Machine-learning estimates, not calculations

According to surrogate HSE06, the 1NN complex of one In atom in place of a host Hf atom with substitutional Na on the Hf site in monoclinic HfO2 has an association energy for In_Hf(-1) + Na_Hf(0) → In_Hf–Na_Hf(-1) of 0.63 eV.
According to surrogate HSE06, the nearest-neighbour pair of a single Y atom replacing Sn and substitutional Ge on the Sn site in α-SnO has a fixed-charge binding energy for Ge_Sn(0) + Y_Sn(+1) → Ge_Sn–Y_Sn(+1) of 0.09 eV.
At the ML-estimated HSE06 level, Lu at a site normally held by Si in the first coordination shell of F at a site normally held by O in α-quartz SiO2 shows a binding energy when E_F lies at the conduction band's bottom of 0.03 eV.
At the estimated HSE06 level, C on the Zr site paired with an extra, interstitial Fe atom in monoclinic ZrO2 shows a binding energy for C_Zr(0) + Fe_i(+1) → C_Zr–Fe_i(+1) of 1.48 eV.
According to ML-estimated HSE06, substitutional Ge on the Ga sublattice paired with a C_i interstitial in wurtzite GaN has a binding energy for E_F pinned at the conduction band's bottom of 0.79 eV.
At the ML-HSE06 level, a nearest-neighbor pair of a C_i interstitial and a vacant N site in wurtzite AlN shows a binding energy (positive if they attract) (v_N(+1) + C_i(+2) → v_N–C_i(+3)) of 0.96 eV.
According to ML-HSE06, the Mn_Al-V_Al complex in α-Al2O3 has a binding energy when E_F lies at mid-gap of -0.08 eV.
At the ML-estimated HSE06 level, Pd on Si's site next to Se on Si's site in diamond cubic Si (space group Fd-3m) shows a binding energy for Pd_Si(-1) + Se_Si(+1) → Pd_Si–Se_Si(0) of 1.48 eV.
According to ML-HSE06, Si at a C site next to Sr at a C site in diamond has a binding energy associated with Si_C(0) + Sr_C(+1) → Si_C–Sr_C(+1) of 1.31 eV.
At the ML-estimated HSE06 level, Sr at a site normally held by B as a nearest neighbour of a vacancy on the N sublattice in h-BN shows an energy gain upon Sr_B(-1) + v_N(+1) → Sr_B–v_N(0) of 5.29 eV.
According to ML-HSE06, an extra Li atom between lattice sites paired with substitutional F on the Si site at nearest-neighbour distance in 4H-SiC has an energy gain upon F_Si(-1) + Li_i(-1) → F_Si–Li_i(-2) of 3.56 eV.
According to ML-estimated HSE06, Te occupying one O site and Mg at a site normally held by Ge on neighbouring sites in quartz-type GeO2 has an association energy for Mg_Ge(0) + Te_O(+1) → Mg_Ge–Te_O(+1) of 4.35 eV.
According to ML-predicted HSE06, a single Ga interstitial directly beside a single F interstitial in β-Ga2O3 (space group C2/m) has a binding energy with pair and constituents neutral of 3.68 eV.
At the ML-predicted HSE06 level, a complex of magnesium in place of one germanium atom and nitrogen in place of one germanium atom in diamond-cubic Ge (space group Fd-3m) shows a binding energy (positive if they attract) (Mg_Ge(-2) + N_Ge(+1) → Mg_Ge–N_Ge(-1)) of 1.89 eV.
According to surrogate HSE06, substitutional Zn on the Ga site and the Te-on-O substitution on neighbouring sites in InGaZnO4 (space group P2/m) (an ordered alloy) has a binding energy of the +5 complex of 2.71 eV.
At the surrogate HSE06 level, Ag on Hf's site next to Si on Zr's site in HfZrO4 (space group Pc) (an ordered alloy) shows a binding energy of the neutral pair of 1.18 eV.
According to surrogate HSE06, the nearest-neighbour pair of Si on the W sublattice and Ta occupying one W site in tungstenite (WS2) (space group P63/mmc) has a binding energy in the neutral charge state of -0.01 eV.
According to ML-HSE06, the Na_i defect directly beside one C atom in an interstitial position in zinc-blende InP (space group F-43m) has a binding energy with the Fermi level at the valence band's top of -0.3 eV.
At the ML-estimated HSE06 level, silver substituting for indium paired with an oxygen interstitial in bixbyite In2O3 shows a binding energy for Ag_In(0) + O_i(0) → Ag_In–O_i(0) of 1.51 eV.
According to ML-HSE06, a nearest-neighbor pair of substitutional Sn on the In sublattice and substitutional Cu on the Ga sublattice in CuAu-I ordered InGaAs2 (an ordered alloy) has a binding energy (Fermi level at the conduction band's bottom) of 0.53 eV.